# Values estimated by a neural network

AlₓGa₁₋ₓN (x = 0.6875)–In₀.₁₂₅Al₀.₅Ga₀.₃₇₅N heterointerface grown on AlN(0001) | ML-HSE06 + spin-orbit coupling (remark: this method failed a lab check) | barrier height for electrons going from Al₀.₆₈₇₅Ga₀.₃₁₂₅N to In₀.₁₂₅Al₀.₅Ga₀.₃₇₅N: -0.77 eV